Machine-learning estimates, not calculations

P21/c Sr2B2O5(001) on P42/mnm MgF2(100); ML-r2SCAN+rVV10; work of separation 0.7 J m-2
scandium aluminate (001) (Pnma)/cesium hexachloroplumbate(IV) (110) (Fm-3m); ML-r2SCAN+rVV10; work of separation 0.63 J m-2
Ni<sub>3</sub>Ge(111) (Pm-3m)/aluminum tantalate (010) (Pbcn); ML-r2SCAN+rVV10 (remark: this method failed a lab check: work of separation); work of separation 1.26 J m-2
cobalt(100) (Fm-3m)/Gd<sub>3</sub>NbO<sub>7</sub>(010) (Cmcm); ML-r2SCAN+rVV10 (remark: this method failed a lab check: work of separation); work of separation 1.08 J m-2
BaTiSi<sub>3</sub>O<sub>9</sub>(0001) (P-6c2)/cadmium chloride (0001) (R-3m); ML-r2SCAN+rVV10; work of separation 0.47 J m-2
niobium nitride (10-10) (P-6m2)/Sr<sub>2</sub>Sn(100) (Pnma); ML-r2SCAN+rVV10 (remark: this method failed a lab check: work of separation); work of separation 1.26 J m-2
Na(110) on Ta-ended TaN(0001) (ε-TaN structure); ML-r2SCAN+rVV10 (remark: this method has passed no lab check, and failed one on pairs that react); work of separation 2.1 J m-2
Nb<sub>5</sub>Se<sub>4</sub>(100) (I4/m)/tantalum diboride (10-11) (P6/mmm); ML-r2SCAN+rVV10; work of separation 0.9 J m-2
rhodium(111) (Fm-3m)/molybdenum diselenide (0001) (P6<sub>3</sub>/mmc); ML-r2SCAN+rVV10 (remark: this method failed a lab check: work of separation); work of separation 1.46 J m-2
R-3m Bi2Se3(0001) on I41/amd Mg2NF(101); ML-r2SCAN+rVV10; work of separation 0.45 J m-2
zirconium trialuminide (001) (I4/mmm)/V<sub>3</sub>B<sub>2</sub>(110) (P4/mbm); ML-r2SCAN+rVV10; work of separation 4.1 J m-2
C2/m CuAl(11-2) on Pm-3m NdZn(110); ML-r2SCAN+rVV10; work of separation 2.53 J m-2
P3221 CaIr2P2(10-10) on Pm-3m CsPbF3(100); ML-r2SCAN+rVV10; work of separation 0.98 J m-2
Ce(111) on B-ended HfB2(0001) (aluminium diboride structure); ML-r2SCAN+rVV10 (remark: this method has passed no lab check, and failed one on pairs that react); work of separation 5.69 J m-2
iridium(111) (Fm-3m)/silica(001) (I-42d); ML-r2SCAN+rVV10 (remark: this method failed a lab check: work of separation); work of separation 1.81 J m-2
YbHg(111) (Pm-3m)/thorium mononitride (100) (Fm-3m); ML-r2SCAN+rVV10; work of separation 1.55 J m-2
iron monosilicide (100) (P2<sub>1</sub>3)/silver oxide (100) (Pn-3m); ML-r2SCAN+rVV10; work of separation 3.12 J m-2
Sm<sub>2</sub>O<sub>2</sub>Se(01-11) (P-3m1)/germanium selenide (100) (Pnma); ML-r2SCAN+rVV10; work of separation 0.34 J m-2
trinickel boride (010) (Pnma)/titanium(10-11) (P6<sub>3</sub>/mmc); ML-r2SCAN+rVV10; work of separation 5.6 J m-2
tetrairon nitride (111) (Pm-3m)/lanthanum dihydride (111) (Fm-3m); ML-r2SCAN+rVV10; work of separation 2.15 J m-2
LaRh<sub>2</sub>(110) (Fd-3m)/zinc selenide (110) (F-43m); ML-r2SCAN+rVV10 (remark: this method failed a lab check: work of separation); work of separation 1.71 J m-2
neodymium(0001) (P6<sub>3</sub>/mmc)/ceria(111) (Fm-3m); ML-r2SCAN+rVV10 (remark: this method failed a lab check: work of separation); work of separation 2.58 J m-2
LaZn(100) (Pm-3m)/PrPt<sub>2</sub>(100) (Fd-3m); ML-r2SCAN+rVV10; work of separation 3.15 J m-2
P4/mmm PdHg(110) on P63/mmc V2AlC(0001); ML-r2SCAN+rVV10; work of separation 3.41 J m-2